Learned estimates of DFT results for possibly hypothetical materials.

Calculations on a neutral S vacancy in CsTlSiSeS2 in C2/m (S-rich) with ML-r²SCAN+rVV10 yield a defect formation energy of 2.67 eV.
With ML-DFT (r2SCAN), we obtain for a neutral vacant Np site in NpBiS in P2_13 (Np-rich) a defect formation energy of 3.21 eV.
With ML-DFT (r2SCAN), we obtain for a neutral vacant N site in Eu4NaB3N6 in Im-3m (N-rich) a defect formation energy of 3.65 eV.
With ML-DFT (r2SCAN), we obtain for a neutral vacant P site in Zr4CaP5 in R-3m (P-rich) a defect formation energy of 3.30 eV.
With ML-r²SCAN+U, we obtain for a neutral vacant O site in HfMgPr2O6 in P2_1/c (O-rich) a defect formation energy of 7.07 eV.
With ML-DFT (r2SCAN), we obtain for a neutral vacant Sr site in Ta2Tc2Sr2OF2 in I4/mmm (Sr-rich) a defect formation energy of 3.46 eV.
With ML-DFT (r2SCAN), we obtain for a neutral vacant P site in ordered GaAs0.8P0.2 in C222_1 (P-rich) a defect formation energy of 3.75 eV.
Calculations on a neutral vacant Tm site in Cu3Tm2KSe5 in Cmcm (Tm-rich) with ML-DFT (r2SCAN) yield a defect formation energy of 6.21 eV.
With ML-DFT (r2SCAN), we obtain for a neutral vacant Rh site in Rh2SrSi in Pnma (Rh-rich) a defect formation energy of 1.46 eV.
With ML-DFT (r2SCAN), we obtain for a neutral vacant Bi site in BiBeAgY5 in Fmmm (Bi-rich) a defect formation energy of 3.70 eV.
Calculations on a neutral vacant Pd site in In3Pd2NiMg3 in P-62m (Pd-rich) with ML-DFT (r2SCAN) yield a defect formation energy of 1.41 eV.
With ML-DFT (r2SCAN), we obtain for a neutral Ni vacancy in Ca2Ag2NiO2Se2 in I4/mmm (Ni-rich) a defect formation energy of 1.45 eV.
With ML-DFT (r2SCAN), we obtain for a neutral Zn vacancy in Hf6IrZn2 in P-62m (Zn-rich) a defect formation energy of 2.30 eV.
With ML-DFT (r2SCAN), we obtain for a neutral vacant O site in Bi2Ba4O9 in P2_1/c (O-rich) a defect formation energy of 1.26 eV.
With ML-DFT (r2SCAN), we obtain for a neutral vacant Bi site in Bi3Ru2 in I-42m (Bi-rich) a defect formation energy of 2.05 eV.
With ML-DFT (r2SCAN), we obtain for a neutral vacant P site in ordered In0.75Al0.25P in Cmmm (P-rich) a defect formation energy of 1.76 eV.
Calculations on a neutral vacant O site in PbCaTeO6 in Amm2 (O-rich) with ML-DFT (r2SCAN) yield a defect formation energy of 1.92 eV.
With ML-DFT (r2SCAN), we obtain for a neutral vacant Ag site in Hf3AgB4Bi2 in P-6m2 (Ag-rich) a defect formation energy of -0.01 eV.
Calculations on a neutral Ag vacancy in ZrRhAg2 in I4/mmm (Ag-rich) with ML-DFT (r2SCAN) yield a defect formation energy of 0.89 eV.
Calculations on a neutral vacant O site in Pt3NiO4 in Cmmm (O-rich) with ML-DFT (r2SCAN) yield a defect formation energy of 2.97 eV.
Calculations on a neutral vacant Au site in Au6C3Te2 in C2/m (Au-rich) with ML-DFT (r2SCAN) yield a defect formation energy of 0.51 eV.
With ML-DFT (r2SCAN), we obtain for a neutral vacant O site in monocalcium aluminate in Pna2_1 (O-rich) a defect formation energy of 6.45 eV.
With ML-DFT (r2SCAN), we obtain for a neutral vacant O site in ZnCu2O2 in P4_12_12 (O-rich) a defect formation energy of 3.21 eV.
With ML-DFT (r2SCAN), we obtain for a neutral vacant Zn site in ZnTe2Cu in P4/mmm (Zn-rich) a defect formation energy of 1.21 eV.
With ML-DFT (r2SCAN), we obtain for a neutral vacant O site in Be3KNaO4 in I4/m (O-rich) a defect formation energy of 7.20 eV.
Calculations on a neutral vacant Ga site in GaPt7La2P3 in I-4m2 (Ga-rich) with ML-DFT (r2SCAN) yield a defect formation energy of 1.89 eV.
With ML-DFT (r2SCAN), we obtain for a neutral vacant Zn site in Sn2Zn9Y3 in Immm (Zn-rich) a defect formation energy of 0.71 eV.
With ML-DFT (r2SCAN), we obtain for a neutral vacant O site in Cu2YCsOI4 in Pmma (O-rich) a defect formation energy of 5.47 eV.
With ML-DFT (r2SCAN), we obtain for a neutral vacant Ca site in NiCa3O4 in Cm (Ca-rich) a defect formation energy of 6.65 eV.
With ML-DFT (r2SCAN), we obtain for a neutral In vacancy in SrAu3In3 in P63/m (In-rich) a defect formation energy of 0.89 eV.
With ML-DFT (r2SCAN), we obtain for a neutral vacant Cr site in AlCrZr in Amm2 (Cr-rich) a defect formation energy of 1.65 eV.
With ML-DFT (r2SCAN), we obtain for a neutral vacant Si site in scandium disilicate in C2/m (Si-rich) a defect formation energy of 14.03 eV.